ML-r2SCAN+rVV10 with HSE06 band edges gives the Au(111)–1L WSe₂ interface (remark: this method failed a lab check) an electron barrier of 0.93 eV. ML-r²SCAN gives LaNi3 on InGaP2(001) an interface energy of -1.59 J/m². ML-r2SCAN+rVV10 predicts that Al₀.₅₃Hf₀.₃₃Si₀.₁₄O₁.₀₇₆N₀.₄₃₉ glass (remark: a learned potential made the glass) has a formation energy of -2.74 eV/atom. ML-r²SCAN predicts that CuFSbS₄ (P31m, no. 157) (remark: without LO-TO splitting) has a top optical phonon of 458 cm-1. ML-HSE06 predicts that CsCaZrSbO₆ (P4₂/mmc, no. 131) has an electronic permittivity of 3.77. ML-HSE06+SOC predicts that In0.0625Al0.9375As0.5625Sb0.4375/Zn0.125Mg0.875S0.125Se0.875 on Hg0.3125Cd0.6875S(110) (remark: this method failed a lab check) has a hole barrier from the first layer into the second of 1.97 eV. ML-r2SCAN with HSE06 band edges gives GaN(0001̄) covered by LaNi₃ (remark: this method failed a lab check) an electron barrier of 1.19 eV. ML-r2SCAN+rVV10 predicts that the (100) SiAs₂Se₅ surface (C2, no. 5) has a surface energy of 0.19 J/m2.